Estimated by a model fitted to DFT

crystal & theory & remark & work of separation [J m⁻²] \\
\hline
MgAu(110) deposited on Sc$_2$Si$_2$O$_7$(010) & ML-estimated r2SCAN+rVV10 & this method failed a lab check: work of separation & 1.29 \\